A fitted model's guesses for known or invented materials (not first-principles results).

We ran ML-r²SCAN+rVV10 on a-Te0.68Se0.18K0.14 (remark: a learned potential made the glass) and found that its energy of formation is -0.1 eV/atom.

We ran ML-r²SCAN+rVV10 on a-Zr0.39Ti0.32Ga0.29O1.86 (remark: a learned potential made the glass) and found that its energy of formation is -3.1 eV/atom.

When amorphous Al6As80S14 is calculated with ML-r²SCAN+rVV10 (remark: a learned potential made the glass), the energy of formation is 0.0 eV/atom.

When a-Te0.45As0.33Hf0.22 is calculated with ML-r²SCAN+rVV10 (remark: a learned potential made the glass), the energy of formation is -0.4 eV/atom.

When amorphous Si49B24Al16Lu11 oxide is calculated with ML-r²SCAN+rVV10 (remark: a learned potential made the glass), the energy of formation is -3.0 eV/atom.

We ran ML-r²SCAN+rVV10 on a-B0.54Bi0.46Ox (remark: a learned potential made the glass) and found that its energy of formation is -1.9 eV/atom.

We ran ML-r²SCAN+rVV10 on amorphous Al56Si25Ti16La3 oxide (remark: a learned potential made the glass) and found that its energy of formation is -3.2 eV/atom.

We ran ML-r²SCAN+rVV10 on a-Hf0.75Zr0.14Ta0.11O2.06 (remark: a learned potential made the glass) and found that its energy of formation is -3.6 eV/atom.

We ran ML-r2SCAN on W0.72Si0.24P0.04 metallic glass (remark: a learned potential made the glass) and found that its energy of formation is 0.2 eV/atom.

When Cr0.63B0.33Sn0.04 metallic glass is calculated with ML-r2SCAN (remark: a learned potential made the glass), the energy of formation is 0.2 eV/atom.

We ran ML-r2SCAN on Fe0.75B0.16C0.09 metallic glass (remark: a learned potential made the glass) and found that its energy of formation is 0.1 eV/atom.

When a-Se0.57Ac0.43 is calculated with ML-r²SCAN+rVV10 (remark: a learned potential made the glass), the energy of formation is -2.0 eV/atom.

When amorphous silicon magnesium boron oxynitride (Si0.89Mg0.06B0.05O0.918N0.665) is calculated with ML-r²SCAN+rVV10 (remark: a learned potential made the glass), the energy of formation is -2.0 eV/atom.

When a-Zr0.72La0.14Ti0.08Si0.06O1.93 is calculated with ML-r²SCAN+rVV10 (remark: a learned potential made the glass), the energy of formation is -3.6 eV/atom.

When a-Ti0.62Sn0.25Hf0.13Ox is calculated with ML-r²SCAN+rVV10 (remark: a learned potential made the glass), the energy of formation is -3.0 eV/atom.

We ran ML-r²SCAN+rVV10 on a-Bi0.7Pb0.25Ti0.05O1.4 (remark: a learned potential made the glass) and found that its energy of formation is -1.4 eV/atom.